Crystal & Space group & Case & Functional & Remark & Formation energy with Fermi level in mid gap [eV] \\
\hline
CoIr$_2$SeS$_3$ & No. 166 & vanadium substitutional on iridium, defect formation energy minimized over growth conditions & ML-r2SCAN+rVV10 with HSE06 band edges & further charges may be stable & 0.5 \\
tetragonal calcium tungstate & - & oxygen self-interstitial ($\mathrm{O_{i}}$), defect formation energy minimized over growth conditions & ML-r2SCAN with HSE06 band edges & further charges may be stable & 2.6 \\
Sr3SiO & Imma & O on Si's site, in the growth that favours it most & ML-r2SCAN with HSE06 band edges & further charges may be stable & 2.1 \\
HgBeS$_2$ & No. 33 & cobalt substitutional on mercury ($\mathrm{Co_{Hg}}$), defect formation energy minimized over growth conditions & ML-r2SCAN with HSE06 band edges & further charges may be stable & 0.2 \\
gallium nitride & No. 216 & silicon substitutional on gallium ($\mathrm{Si_{Ga}}$), defect formation energy minimized over growth conditions & ML-r2SCAN with HSE06 band edges & further charges may be stable & -0.6 \\
In3AsSe3 & Cm & Sb on Se's site, in the growth that favours it most & ML-r2SCAN+rVV10 with HSE06 band edges & further charges may be stable & 0.9 \\
ordered In$_{0.5}$Al$_{0.5}$Se & No. 122 & selenium vacancy ($\mathrm{V_{Se}}$), defect formation energy minimized over growth conditions & ML-r2SCAN+rVV10 with HSE06 band edges & further charges may be stable & 2.0 \\
olivine-type Ca$_2$SiSe$_4$ & - & lithium substitutional on calcium ($\mathrm{Li_{Ca}}$), defect formation energy minimized over growth conditions & ML-r2SCAN+rVV10 with HSE06 band edges & further charges may be stable & -0.1 \\
W$_{18}$MoS$_{35}$ & No. 156 & rhenium substitutional on molybdenum ($\mathrm{Re_{Mo}}$), defect formation energy minimized over growth conditions & ML-r2SCAN with HSE06 band edges & further charges may be stable & 0.6 \\
beryllium telluride & No. 186 & aluminum substitutional on beryllium ($\mathrm{Al_{Be}}$), defect formation energy minimized over growth conditions & ML-r2SCAN with HSE06 band edges & further charges may be stable & 0.9 \\
Y2(CO3)3 & I213 & N on O's site, in the growth that favours it most & ML-r2SCAN with HSE06 band edges & further charges may be stable & 2.8 \\
CuWO2 & R-3m & W on Cu's site, in the growth that favours it most & ML-r2SCAN with HSE06 band edges & further charges may be stable & 4.5 \\